dysprosium gallium oxide Dy3GaO6 in Cmc21, #36 by ML-r2SCAN meta-GGA → largest longitudinal piezoelectric stress constant 0.29 C/m²
Bi7WSb24S48 in Cm, #8 by ML-r2SCAN+rVV10 and r2SCAN → largest longitudinal piezoelectric stress constant 1.15 C/m²
BrBN2 in I-42d, #122 by ML-r2SCAN meta-GGA → largest longitudinal piezoelectric stress constant 0.21 C/m²
K7TaCl2O13 in P2 by ML-r2SCAN+rVV10 and r2SCAN → largest longitudinal piezoelectric stress constant 0.20 C/m²
ordered Li0.5Cs1.5MoO4 in P63mc, #186 by ML-r2SCAN meta-GGA → largest longitudinal piezoelectric stress constant 0.32 C/m²
Mg3MnB4O10 in C2, #5 by ML-r2SCAN meta-GGA → largest longitudinal piezoelectric stress constant 0.20 C/m²
zinc beryllium sulfide ZnBeS2 in I-42d, #122 by ML-r2SCAN meta-GGA → largest longitudinal piezoelectric stress constant 0.05 C/m²
ZnEr2Te2Se2 in C2, #5 by ML-r2SCAN+rVV10 and r2SCAN → largest longitudinal piezoelectric stress constant 0.18 C/m²
Ra2MgP2 in Cmc21 by ML-r2SCAN+rVV10 and r2SCAN → largest longitudinal piezoelectric stress constant 0.36 C/m²
SiGaPN4 in R3 by ML-r2SCAN meta-GGA → largest longitudinal piezoelectric stress constant 0.33 C/m²
scandium gallium oxide Sc5Ga11O24 in P1, #1 by ML-r2SCAN meta-GGA → largest longitudinal piezoelectric stress constant 0.35 C/m²
nickel manganese titanium oxide NiMnTi2O6 in P42mc, #105 by ML-r2SCAN+U and HSE06 → largest longitudinal piezoelectric stress constant 1.09 C/m²